Machine-learning estimates, not calculations

- B2 PrHg(111) on Cu3Au-type NbIr3(100): ML-predicted r2SCAN+rVV10 work per unit area to separate the interface into two free surfaces 3.74 J/m²
- orthorhombic Bi2TeO5(100) on cubic SiGe(110): ML-predicted r2SCAN+rVV10 work per unit area to separate the interface into two free surfaces 1.16 J/m²
- hexagonal Ta3AlC2(0001) on InSe(0001) (P63/mmc): ML-predicted r2SCAN+rVV10 (remark: this method failed a lab check: work of separation) work per unit area to separate the interface into two free surfaces 1.8 J/m²
- hexagonal Re(10-11) on trigonal SrMg2Bi2(0001): ML-predicted r2SCAN+rVV10 (remark: this method failed a lab check: work of separation) work per unit area to separate the interface into two free surfaces 1.86 J/m²
- Fm-3m Ir(111) on P6/mmm ScB2(11-20): ML-predicted r2SCAN+rVV10 work per unit area to separate the interface into two free surfaces 5.13 J/m²
- rhombohedral LaCuO2(01-12) on orthorhombic Ba3P4(010): ML-predicted r2SCAN+rVV10 work per unit area to separate the interface into two free surfaces 0.72 J/m²
- rhombohedral Bi(01-15) on cubic HfRu(100): ML-predicted r2SCAN+rVV10 work per unit area to separate the interface into two free surfaces 2.57 J/m²
- hexagonal Sr3GaN3(0001) on rhombohedral Bi2GeTe4(0001): ML-predicted r2SCAN+rVV10 work per unit area to separate the interface into two free surfaces 0.56 J/m²
- orthorhombic Sc2S3(001) on γ-Sr2GeSe4(010): ML-predicted r2SCAN+rVV10 work per unit area to separate the interface into two free surfaces 0.7 J/m²
- cubic FeRh(110) on tetragonal BaTiO3(100): ML-predicted r2SCAN+rVV10 (remark: this method failed a lab check: work of separation) work per unit area to separate the interface into two free surfaces 2.01 J/m²
- face-centered cubic Pb(100) on tetragonal Ca4Sb2O(001): ML-predicted r2SCAN+rVV10 (remark: this method failed a lab check: work of separation) work per unit area to separate the interface into two free surfaces 0.58 J/m²
- rhombohedral RbErS2(10-14) on orthorhombic Rb2ZnCl4(010): ML-predicted r2SCAN+rVV10 work per unit area to separate the interface into two free surfaces 0.43 J/m²
- In(101) deposited on HfGeO4(001): ML-predicted r2SCAN+rVV10 (remark: this method failed a lab check: a work of adhesion's change between two substrates) reversible work per unit area to separate the interface into two free surfaces 0.46 J/m²
- tetragonal Co2B(101) on body-centered cubic Ta(100): ML-predicted r2SCAN+rVV10 work per unit area to separate the interface into two free surfaces 5.22 J/m²
- orthorhombic Ge2ON2(110) on orthorhombic Bi2SiO5(100): ML-predicted r2SCAN+rVV10 work per unit area to separate the interface into two free surfaces 2.16 J/m²
- WC-type ZrTe(10-11) on trigonal MgBr2(0001): ML-predicted r2SCAN+rVV10 (remark: this method failed a lab check: work of separation) work per unit area to separate the interface into two free surfaces 0.43 J/m²
- tetragonal NbP(001) on orthorhombic CrB(111): ML-predicted r2SCAN+rVV10 work per unit area to separate the interface into two free surfaces 4.74 J/m²
- tetragonal PdS(001) on cubic Ge(100): ML-predicted r2SCAN+rVV10 work per unit area to separate the interface into two free surfaces 1.47 J/m²
- orthorhombic Ni3B(010) on cubic SrS(100): ML-predicted r2SCAN+rVV10 (remark: this method failed a lab check: work of separation) work per unit area to separate the interface into two free surfaces 1.96 J/m²
- P63/mmc Ti(0001) on Immm Nb3B4(101): ML-predicted r2SCAN+rVV10 work per unit area to separate the interface into two free surfaces 5.62 J/m²
- P2/c ScTaO4(010) on I-42m Zr3GeO8(001): ML-predicted r2SCAN+rVV10 work per unit area to separate the interface into two free surfaces 2.65 J/m²
- cubic AlP(111)B on trigonal CaI2(0001): ML-predicted r2SCAN+rVV10 work per unit area to separate the interface into two free surfaces 0.21 J/m²
- trigonal HfTe2(0001) on cubic Li2Te(111): ML-predicted r2SCAN+rVV10 (remark: this method failed a lab check: work of separation) work per unit area to separate the interface into two free surfaces 0.3 J/m²
- body-centered cubic Li(110) on cubic SrMg(110): ML-predicted r2SCAN+rVV10 work per unit area to separate the interface into two free surfaces 1.01 J/m²